Machine-learning estimates, not calculations

estimated HSE06 gives Ga migration by the interstitial mechanism in Al2O3 in C2/m (θ-phase, charge -1) a migration barrier of 0.46 eV.
ML-HSE06 gives a B–Sc defect pair (B_{Ti}–Sc_{Ti}) in rutile titanium dioxide a pairing energy (energy cost of separating the pair) for B_{Ti}⁺ + Sc_{Ti}⁰ → (B_{Ti}-Sc_{Ti})⁺ of 0.85 eV.
estimated HSE06 predicts that Ge on Si's site next to O on C's site in 3C-SiC in F-43m (remark: shallow levels aren't counted) has a (2+/+) CTL above the VBM of 1.73 eV.
ML-estimated HSE06 gives a La–Ta defect pair (La_{Ga}–Ta_{Ga}) in hexagonal gallium nitride (remark: shallow levels aren't counted) a (2+/+) CTL above the VBM of 2.53 eV.
ML-estimated HSE06 gives a Mo–vacancy defect pair (Mo_{Ga}–V_{Ga}) in monoclinic gallium oxide a pairing energy (energy cost of separating the pair) for Mo_{Ga}⁺ + V_{Ga}²⁻ → (Mo_{Ga}-V_{Ga})⁻ of 2.31 eV.
ML-predicted HSE06 predicts that Te on Sb's site next to interstitial Cl in zinc-blende GaSb in F-43m has a pairing energy (energy cost of separating the pair) for Te_{Sb}⁺ + Clᵢ⁻ → (Te_{Sb}-Clᵢ)⁰ of 0.45 eV.
surrogate HSE06 gives a Pd–C defect pair (Pd_{Si}–Cᵢ) in diamond cubic silicon in Fd-3m a pairing energy (energy cost of separating the pair) for Pd_{Si}⁻ + Cᵢ⁰ → (Pd_{Si}-Cᵢ)⁻ of 1.71 eV.
ML-estimated HSE06 gives Hf on Ga's site next to In on Ga's site in zinc-blende GaAs in F-43m a pairing energy (energy cost of separating the pair) for E_F at midgap of 0.01 eV.
ML-HSE06 gives an Ag–Cl defect pair (Ag_{B}–Clᵢ) in h-boron nitride (remark: shallow levels aren't counted) a (0/−) CTL below the CBM of 3.8 eV.
ML-HSE06 predicts that a Ga–Mo defect pair (Ga_{Al}–Mo_{Al}) in wurtzite aluminum nitride (remark: shallow levels aren't counted) has a (+/0) CTL above the VBM of 3.39 eV.
ML-predicted HSE06 gives a Ta–Li defect pair (Ta_{Hf}–Liᵢ) in baddeleyite-type hafnium oxide a pairing energy (energy cost of separating the pair) for Ta_{Hf}⁺ + Liᵢ⁺ → (Ta_{Hf}-Liᵢ)²⁺ of -0.13 eV.
ML-r2SCAN gives vacancy-assisted diffusion of substitutional Cr on Si sites in fluorite-type cobalt disilicide in Fm-3m a migration barrier of 1.95 eV.
ML-estimated HSE06 gives a Ga–Ni defect pair (Ga_{Zr}–Niᵢ) in monoclinic zirconia a pairing energy (energy cost of separating the pair) for Ga_{Zr}⁻ + Niᵢ⁻ → (Ga_{Zr}-Niᵢ)²⁻ of 0.71 eV.
ML-predicted HSE06 predicts that Ge on Zr's site next to Re on Hf's site in HfZrO4 in Pc (an ordered alloy) has a pairing energy (energy cost of separating the pair) for Ge_{Zr}²⁻ + Re_{Hf}⁻ → (Ge_{Zr}-Re_{Hf})³⁻ of -0.06 eV.
surrogate HSE06 gives vacancy-assisted diffusion of substitutional Cd on Y sites in bixbyite yttrium oxide in Ia-3 (4- charge state) a migration barrier of 2.4 eV.
ML-predicted HSE06 gives a Cl–F defect pair (Clᵢ–Fᵢ) in cubic indium oxide a pairing energy (energy cost of separating the pair) for Clᵢ⁺ + Fᵢ⁰ → (Clᵢ-Fᵢ)⁺ of 0.31 eV.
surrogate HSE06 predicts that a C–Be defect pair (C_{S}–Beᵢ) in 2H-molybdenum disulfide in P6₃/mmc has a pairing energy (energy cost of separating the pair) for neutral pair from neutral constituents of 3.75 eV.
ML-estimated HSE06 predicts that a Hf–O defect pair (Hf_{W}–O_{Se}) in 2H-tungsten diselenide has a pairing energy (energy cost of separating the pair) for Hf_{W}²⁻ + O_{Se}⁰ → (Hf_{W}-O_{Se})²⁻ of 0.49 eV.